Surrogate-model predictions for possibly hypothetical materials (not simulated directly)

Calculations on the manganese titanium oxide MnTiO4 in C2/m with ML-r²SCAN+rVV10 shifted to the HSE06 gap yield an onset of direct absorption at 10 per μm of 3.7 eV.
With ML-r²SCAN+rVV10 shifted to the HSE06 gap, we obtain for the silver iron iodide Ag2Fe2I5 in P21/m an onset of direct absorption at 10 per μm of 3.0 eV.
Calculations on the scandium thallium mercury fluoride ScTl2HgF7 in Cmmm with ML-r²SCAN shifted to the HSE06 gap yield an onset of direct absorption at 10 per μm of 4.8 eV.
With ML-r²SCAN+rVV10 shifted to the HSE06 gap, we obtain for the thallium cerium plutonium selenide Tl3Ce2PuSe6 in C2/m an onset of direct absorption at 10 per μm of 4.1 eV.
With ML-r²SCAN shifted to the HSE06 gap, we obtain for the copper tantalum oxide CuTa2O6 in C2/m an onset of direct absorption at 10 per μm of 4.4 eV.
With ML-r²SCAN+rVV10 shifted to the HSE06 gap, we obtain for the indium bismuth tin sulfide InBiSn2S5 in Cmc21 an onset of direct absorption at 10 per μm of 2.3 eV.
Calculations on the rubidium lithium thorium sulfide Rb2Li2ThS4 in C2/m with ML-r²SCAN+rVV10 shifted to the HSE06 gap yield an onset of direct absorption at 10 per μm of 4.2 eV.
Calculations on Gd2Ga2Te3Se3 in R3m with ML-r²SCAN+rVV10 shifted to the HSE06 gap yield an onset of direct absorption at 10 per μm of 2.5 eV.
Calculations on Mo3ScLaBa2S12 in R3m with ML-r²SCAN+rVV10 shifted to the HSE06 gap yield an onset of direct absorption at 10 per μm of 2.0 eV.
Calculations on Sr2Ga2PdO7 in P21 with ML-r²SCAN shifted to the HSE06 gap yield an onset of direct absorption at 10 per μm of 3.7 eV.
With ML-r²SCAN+rVV10 shifted to the HSE06 gap, we obtain for Ac4N2Te3 in Pnma an onset of direct absorption at 10 per μm of 3.0 eV.
With ML-r²SCAN shifted to the HSE06 gap, we obtain for the tin titanium oxide SnTiO4 in P21/c an onset of direct absorption at 10 per μm of 4.5 eV.
Calculations on the cesium rubidium zirconium fluoride CsRbZrF6 in P312 with ML-r²SCAN shifted to the HSE06 gap yield an onset of direct absorption at 10 per μm of 9.4 eV.
Calculations on BInP2S6 in C2 with ML-r²SCAN+rVV10 shifted to the HSE06 gap yield an onset of direct absorption at 10 per μm of 3.2 eV.
Calculations on RaHCl in P4/nmm with ML-r²SCAN+rVV10 shifted to the HSE06 gap yield an onset of direct absorption at 10 per μm of 5.8 eV.
With ML-r²SCAN+U shifted to the HSE06 gap, we obtain for MgGd2La2CaO8 in Cc an onset of direct absorption at 10 per μm of 6.0 eV.
Calculations on Cs2TeS4 in C2/m with ML-r²SCAN+rVV10 shifted to the HSE06 gap yield an onset of direct absorption at 10 per μm of 2.8 eV.
With ML-r²SCAN shifted to the HSE06 gap, we obtain for PtRu2Mo2TiO14 in P-1 an onset of direct absorption at 10 per μm of 1.9 eV.
With ML-r²SCAN shifted to the HSE06 gap + spin-orbit coupling, we obtain for the sodium mercury iodide NaHgI3 in Cmc21 an onset of direct absorption at 10 per μm of 3.1 eV.
Calculations on RuAg2O2F4 in C2/m with ML-r²SCAN+rVV10 shifted to the HSE06 gap yield an onset of direct absorption at 10 per μm of 2.1 eV.
With ML-r²SCAN+rVV10 shifted to the HSE06 gap, we obtain for the copper calcium sulfide Cu2CaS2 in C2/c an onset of direct absorption at 10 per μm of 3.1 eV.
With ML-r²SCAN+rVV10 shifted to the HSE06 gap, we obtain for Al2LaPBr6 in P2/c an onset of direct absorption at 10 per μm of 4.2 eV.
With ML-r²SCAN+rVV10 shifted to the HSE06 gap, we obtain for ZnH12PbAu2S6O6 in C2 an onset of direct absorption at 10 per μm of 3.5 eV.
With ML-r²SCAN+rVV10 shifted to the HSE06 gap, we obtain for the lanthanum gold aluminum selenide La2AuAlSe5 in Cmc21 an onset of direct absorption at 10 per μm of 2.7 eV.